Estimates, from a fitted model

For each compound: ML-estimated direct band gap [eV]; ML-estimated atomic volume Ω [Å³]; ML-estimated fundamental band gap [eV]; ML-estimated room-temperature thermal conductivity [W/(m K)]
Ta0.62Hf0.38N0.5O1.5 = 2.63 11.29 2.18 3.92
CdAg2Sb0.08P1.92S6 = 2.83 21.5 2.44 0.54
CrCuTe3I = 0.40 27.9 0.29 1.20
KNd2Ag3Se5 = 1.93 25.7 1.72 0.69
BaLaCuS3 = 2.44 24.5 2.38 1.07
SrMg2P2 = 2.77 23.2 2.09 6.9
Cs2Cd7Te4Cl8 = 3.61 30.8 3.09 0.55
AgCu2NbSe4 = 2.41 24.0 2.08 2.04
Sn0.94In0.06S = 1.28 24.8 1.08 1.02
K2La2Sn3O10 = 4.63 14.22 3.89 3.43
Bi1.8Sb0.2Te1.75Se1.19 = 0.18 31.5 0.24 0.79
Ca4NdZn2N5 = 2.32 15.64 1.92 2.14
trigonal NiGa2Se4 (P-3m1, trigonal) = 1.14 22.3 1.17 3.97
(ZrH3NH3)3Bi2I9 = 1.84 20.5 1.19 1.16
ScAuSe2 = 1.65 23.6 1.30 1.85
CoTaO4 = 2.36 10.87 2.15 5.3
Na2Tl3In2S3Br11 = 3.03 31.7 2.59 0.379
Fe3Ag2Sn2Se8 = 0.89 23.9 0.83 1.08
Sr0.22Cd0.78O = 2.33 13.79 2.52 3.65
Sr9Tb2Sb6Ir2O25 = 2.35 15.75 2.08 1.16
Cu4ZrSe4 = 1.55 20.2 1.38 1.13
Ho5S8 = 2.08 21.9 2.71 2.28
Eu3Ag2Pd2S8 = 1.19 20.8 1.21 1.21
AlAs3N3Br3Cl6 = 3.66 26.9 3.09 1.04
Ge0.06Sn0.94S = 1.29 24.4 1.14 1.08
Cs2Nb3O8 = 3.91 17.00 3.48 1.50
Sn0.96Na0.04O = 2.56 18.46 1.56 3.74
Co0.7Si3P3Rh0.3 = 1.60 15.68 1.50 10.3
Cs2AgBiBr3.07I2.93 = 2.23 39.6 2.06 0.299
K3ZnCl5 = 6.59 28.1 6.42 1.10
FeGe4P4 = 0.97 17.46 0.94 5.0
InGaAg2S4 = 2.12 22.8 2.24 1.02